Crystal  Space group  System  Theory  Remark  Result
Bi4Cu8O4Cr7  I-4m2  -  ML-r²SCAN+rVV10  -  shear modulus 39.7 GPa
a-HfO2 with a crystalline Mo3AlC4 metal gate  -  -  ML-r2SCAN  a learned potential made the glass  rigid work of separation 1.96 J m⁻²
PbTiO3/PbSnO3 on KNbO3(001)  -  -  an ML model of a dielectric-dependent hybrid + SOC  this method failed a lab check  barrier height for electrons going from the first layer to the second layer 0.22 eV
P4/mbm YB4(001)/C2/m CuNbO3(111) interface, lattice match 3  -  -  ML-r²SCAN+rVV10  this method failed a lab check  ideal work of separation (W_sep) 2.97 J m⁻²
CaCuSi4O10  P4/ncc  neutral Ca vacancy, Ca-rich  ML-r2SCAN  -  energy of formation 10.03 eV
Bi2Pd6Sb3(0001)  P-62m  -  ML-RPBE  -  RPBE adsorption energy of CH3 1.14 eV
interface between GdB6 and AlGaN2(0001)  -  -  ML-r²SCAN with HSE06 band edges  this method failed a lab check; 4f levels left out  Schottky barrier height for electrons 0.60 eV
double perovskite Ca2ScSbO6  -  -  ML-HSEsol  -  predicted band gap 5.85 eV
interface of Ba0.5Pb0.5Sn0.5Ti0.5O3 with Ba0.5Ca0.5Zr0.25Hf0.75O3, strained to PbSn0.5Ti0.5O3 (001)  -  -  an ML model of a dielectric-dependent hybrid + SOC  this method failed a lab check  barrier height for holes going from the first layer to the second layer 0.74 eV
LaIr5 on SiGe(110)  -  -  ML-r²SCAN with HSE06 band edges  this method failed a lab check  Schottky barrier height for electrons 0.75 eV
La16Cd21In3Pd18(112)  I-42d  -  ML-r2SCAN  -  surface energy per unit area 0.96 J m⁻²
Rh3InAu2  P6/mmm  -  ML-r²SCAN+rVV10  -  K0 181 GPa
Ni8PtIn2  C2/m  -  ML-r2SCAN  -  predicted band gap 0.00 eV
melt-quenched amorphous La0.56Al0.23Si0.21O1.605  -  -  an ML model of a learned potential  -  mass density 4.93 g/cm^3
AgZnInS3  Cm  -  ML-r2SCAN  -  effective mass of electrons 0.169 mₑ
ZnPdNF7  I4/m  -  ML-r²SCAN and HSE06  -  static dielectric constant κ 5.04
GeO2  P42/mnm  O(i) diffusion, path: the easiest  ML-r²SCAN on a learned potential's paths  -  migration energy 0.31 eV
NaMg2InSe4  Cm  Mg(In) defect, growth conditions most conducive to defect formation  ML-r²SCAN+rVV10 with HSE06 band edges  further charges may be stable  energy of defect formation with the Fermi level at the gap centre 0.33 eV
Ag(001)/V2C(111) interface  -  -  ML-r²SCAN+rVV10  this method failed a lab check  separation work 2.39 J m⁻²
interface between ScRh and N-terminated diamond(001)  -  -  ML-r²SCAN with HSE06 band edges  this method failed a lab check  Schottky barrier height for electrons 3.46 eV
Fm-3m Cu(111)/Fm-3m Cu(111) interface, lattice match 2  -  -  ML-r²SCAN+rVV10  this method failed a lab check  ideal work of separation (W_sep) 3.57 J m⁻²
bilayer PtFe2Te2  -  -  ML-r²SCAN+rVV10  this method failed a lab check  work of adhesion (Wad) 0.389 J m⁻²
Al0.5Ga0.5P0.6875Sb0.3125/Si on Ge(110)  -  -  ML-HSE06 + SOC  this method failed a lab check  barrier height for electrons going from the first layer to the second layer -0.49 eV
Ni with Hf in solid solution (850 K)  -  -  ML-r2SCAN  -  grain boundary segregation free energy -0.88 eV
Ba2IrO4  I4/mmm  (001) surface  ML-r2SCAN  -  work function φ 1.89 eV
melt-quenched amorphous Si0.37N0.48O0.15 (density 2.878 g/cm³)  -  -  ML-r2SCAN  a learned potential made the glass  zero-frequency dielectric constant 7.12
Y2PdIn  P4/mmm  -  ML-r2SCAN  -  formation energy from the elements -0.75 eV atom⁻¹
HgCdSeS  R3m  Sm on Cd's site  ML-HSE06  further charges may be stable; 4f levels left out  (+/0) thermodynamic transition level above the valence band edge 0.66 eV
Fm-3m YB12(100) deposited on Cmc21 Bi2GeO5(100)  -  -  ML-r²SCAN+rVV10 with HSE06 band edges  this method failed a lab check  Schottky barrier height for electrons 0.79 eV
Li3P(111)  I-43d  -  ML-r2SCAN  -  surface energy per unit area 0.62 J m⁻²
RbHgGeF5  C2/c  -  ML-r²SCAN+U  -  predicted band gap 2.56 eV
RbBaSnNbO6(110)  F-43m  from the bulk band edges  ML-r2SCAN  -  IP 6.77 eV